Surrogate-model predictions

P6$_3$/mcm Zr$_5$Al$_3$C(10$\bar{1}$1) on top of R$\bar{3}$m RbSmS$_2$(10$\bar{1}$4); ML-predicted r²SCAN+rVV10 (remark: this method failed a lab check: work of separation); work of separation 1.59 J/m²
P4$_2$/mnm RuO$_2$(110) on top of Pnma PbCl$_2$(100); ML-predicted r²SCAN+rVV10 (remark: this method failed a lab check: work of separation); work of separation 0.89 J/m²
Immm Ti$_3$B$_4$(001) on top of P6$_3$/mmc Ho(0001); ML-predicted r²SCAN+rVV10; work of separation 2.8 J/m²
P63/mmc Ti(10-10) on I41/a ZrGeO4(001); ML-predicted r²SCAN+rVV10 (remark: this method failed a lab check: work of separation); work of separation 3.19 J/m²
P6$_3$/mmc Cr$_2$AlC(0001) on top of I$\bar{4}$2m V$_3$S(100); ML-predicted r²SCAN+rVV10; work of separation 4.29 J/m²
Fm$\bar{3}$m TaC(100) on top of P6$_3$mc CuI(11$\bar{2}$0); ML-predicted r²SCAN+rVV10 (remark: this method failed a lab check: work of separation); work of separation 0.93 J/m²
P4$_2$/mnm ZnF$_2$(100) on top of Cmce KO(110); ML-predicted r²SCAN+rVV10; work of separation 1.22 J/m²
Cmcm TiSi2(001) on Pnnm OsSb2(101); ML-predicted r²SCAN+rVV10 (remark: this method failed a lab check: work of separation); work of separation 2.19 J/m²
P6$_3$mc InN(10$\bar{1}$0) on top of Fm$\bar{3}$m NaCl(100); ML-predicted r²SCAN+rVV10; work of separation 0.48 J/m²
I$\bar{4}$2m V$_3$S(110) on top of P4/mmm BaNb$_7$O$_9$(001); ML-predicted r²SCAN+rVV10; work of separation 1.78 J/m²
Fm$\bar{3}$m Al(100) on top of F$\bar{4}$3m TiPtSn(110); ML-predicted r²SCAN+rVV10 (remark: this method failed a lab check: work of separation); work of separation 2.59 J/m²
Fm$\bar{3}$m Pt(111) on top of Pm$\bar{3}$m FeNi$_3$(100); ML-predicted r²SCAN+rVV10; work of separation 5.38 J/m²
Fe(110) bonded to Al-terminated Ta$_2$AlC(0001); ML-predicted r²SCAN+rVV10 (remark: this method has passed no lab check, and failed one on pairs that react); work of separation 3.74 J/m²
P2$_1$/m Nb$_2$Se$_3$(10$\bar{1}$) on top of P2$_1$/m MoTe$_2$(001); ML-predicted r²SCAN+rVV10; work of separation 0.35 J/m²
Fm-3m LaH2(110) on P21/c Pd7Se2(001); ML-predicted r²SCAN+rVV10; work of separation 2.98 J/m²
Na(110) bonded to Mo-terminated Mo$_2$B(001); ML-predicted r²SCAN+rVV10 (remark: this method has passed no lab check, and failed one on pairs that react); work of separation 1.43 J/m²